Estimates, from a fitted model

For each compound: ML-estimated Debye θ [K]; ML-estimated atomic volume Ω [Å³]; ML-estimated bulk modulus B [GPa]
ZrAs0.98P0.6Se0.39 = 380 18.84 120
Cr3Mn3GdSi6 = 580 13.40 150
Er0.97Sr0.03 = 190 30.9 43
Li0.88Nb3O0.5N3.5 = 470 10.73 230
TbAgSn = 270 23.5 72
GaGe2LiSr2 = 290 24.4 46
Ag3Sc2CsSe5 = 200 24.4 48
CuLaAsO = 310 17.60 100
IrLa = 170 23.4 100
Bi2SbPt = 160 26.7 80
Mn2PrGe2 = 340 18.51 90
Cr2SrP2 = 340 18.16 71
InTa = 250 19.94 140
PtLa3 = 150 31.2 43
Mo4Re2O8 = 380 11.51 210
V3Al3Ta10Sc3Si9 = 420 15.86 170